SrAuSb (space group P63/mmc) by ML-r2SCAN → enthalpy of formation -1.0 eV/atom